These calculated values have been blurred a little, so none is exact.

Approximate hybrid DFT (HSE06) predicts the migration barrier (in all three dimensions) for Br hopping between interstitial positions in zinc-blende BAs (q = +1) to be 1.37 eV.
This section concerns the Ni host with Ti solute at T = 900 K, whose free energy of segregation to grain boundaries in approximate DFT (r2SCAN) is -0.3 eV.
For an orthorhombic Ba₂ZnAs₂ (010)/β-TeO₃ (101̄1) junction, the approximate r²SCAN+rVV10 with HSE06 band edges conduction offset (film less substrate) is 1.53 eV.
If approximate DFT (r2SCAN) is used for Te in place of Ge or Si at the interface of Si0.5Ge0.5 on Ge(001) (1.55×10¹⁴ per cm²) (remark: the alloy is an ordered stand-in), the resulting energy relative to the main interface site (in place of Ge, in the interior of Ge) is 0.28 eV.
Note on largely disordered BaOs on amorphous Al2O3 with 2 O/nm² between them (remark: a learned potential made the glass): unrelaxed work of separation with approximate DFT (r2SCAN) is about 2.90 J/m².
The approximate DFT (r2SCAN) value of the segregation energy (from the interior of Si) for an interfacial Be_Ge or Be_Si defect in the Si₀.₇₅Ge₀.₂₅/Si(001) heterostructure (1.69·10¹⁴ at./cm²) (remark: the alloy is an ordered stand-in) is about -0.3 eV.
Going by approximate hybrid DFT (HSE06), the metastable transition level above valence band (+2/+1) for N on O's site next to N on O's site in β-Ga2O3 (C2/m) should be 2.29 eV.
With exchange and correlation described by approximate hybrid DFT (HSE06), the transition level below conduction band (0/-1) for Mg on Si's site next to a vacancy of Si in 4H-SiC (P63mc) (remark: Mg_Si–v_Si(0) can rearrange into a lower defect; Mg_Si–v_Si(-1) can rearrange into a lower defect; the host may rearrange around Mg_Si–v_Si(-1); Mg_Si–v_Si can rearrange into a lower defect) is 1.41 eV.
For a system consisting of a ZrS₃/HfNBr heterobilayer (remark: this method failed a lab check: barrier for holes), the approximate r²SCAN+rVV10 with HSE06 band edges hole barrier from the lower sheet into the upper is -0.61 eV.
According to approximate DFT (r2SCAN), the segregation energy (from the interior of GaN) for substitutional Se on the N site at the AlN/GaN(0001) interface (2.85·10¹⁴ at./cm²) equals 0.0 eV.
Q: What is the approximate r²SCAN+rVV10 with HSE06 band edges hole barrier from the lower sheet into the upper for a Mg(OH)₂/SnSb₂Te₄ heterobilayer (remark: this method failed a lab check: barrier for holes)? A: 0.85 eV.
Question: For a cubic Co₂MnSi (110) contact to tetragonal Cu₂CdGeSe₄ (001) (remark: this method failed a lab check: a barrier's change between two metals on one substrate), what is the electron barrier in approximate r²SCAN+rVV10 with HSE06 band edges? Answer: 0.28 eV.
Density functional theory with approximate PBE0 puts the transition level above valence band (0/-1) for Ti(Ga)-Zn(Ga) in monoclinic Ga₂O₃ at about 4.22 eV.
The short answer is that the approximate hybrid DFT (HSE06) transition level above valence band (+1/0) for Hf(In)-Mg(In) in cubic In₂O₃ is 0.42 eV.
